ML estimates for real and hypothetical materials (not first-principles results):

| compound | space group | functional | formation energy from the elements [eV atom⁻¹] |
|---|---|---|---|
| Ti3Tc3Mn | Cmcm | ML-r2SCAN | -0.39 |
| SrCuZn2Ge | Imm2 | ML-r2SCAN | -0.33 |
| Na2Zn12Pt5 | R-3m | ML-r2SCAN | -0.37 |
| YCuS2 | P3m1 | ML-r2SCAN | -1.60 |